Estimates, from a fitted model

For each compound: ML-estimated thermal conductivity [W/(m K)]; ML-estimated Youngs modulus [GPa]; ML-estimated compression modulus [gigapascals]
Mn2Rb5Br6Cl3 = 0.82, 19.9, 17.0
NiNbSb = 7.7, 157, 142
BaRb2K2Te4O16 = 1.31, 80, 59
Ag3P = 26.3, 71, 81
Sc2Eu4Se2S5 = 1.66, 86, 62
ErCo2Cs6I10Br3 = 0.449, 15.2, 12.5
AgB2IBr6 = 0.491, 12.7, 10.8
Mg2H2Ge2O7 = 4.04, 147, 90
BeSnP2 = 19.3, 125, 80
Cd0.58Zn0.42Te = 2.41, 46.8, 44.1
Pt2EuSr2 = 8.3, 53, 47.7
Na3HgPSe4 = 0.52, 26.7, 25.6
monoclinic RuSmCa2O6 (P21/c, #14) = 2.44, 173, 141
Al0.95B0.05N = 25.8, 325, 217
Zn0.84Be0.04Mg0.036Cd0.084Se = 3.32, 71, 64
Ce0.82Sm0.18O1.85 = 6.3, 209, 188
Ba4VIn3Se11 = 0.50, 41.2, 34.6
Hg2TlCl5 = 0.365, 18.8, 17.1
CdInNaF6 = 2.73, 60, 55
BiCuOCl2 = 0.79, 54, 51
AlS = 11.6, 53, 31.9
Cu13Rh2Ca3 = 59, 115, 105
K3Sb2I6F3 = 0.384, 18.7, 15.4
SrLa2O4 = 1.91, 123, 91
GdSbNi = 2.54, 126, 91
SeCl3 = 1.08, 13.3, 8.4
Ni8RuSe8 = 4.93, 107, 103
Sb2Se2.7O0.3 = 0.75, 38.1, 30.9
Cd6Ti4Sm2O17 = 1.47, 157, 154
ZnRbBi = 1.87, 35.2, 25.0
langbeinite-type Mo3Mg2Cs2O12 = 1.64, 48.6, 31.9
Gd2.96Pb0.04Fe5O12 = 4.38, 181, 157